Machine-learning estimates, not calculations

ML-estimated HSE06 gives the Cl_C-N_C pair in zinc-blende SiC a charge-neutral pair binding energy of 0.19 eV.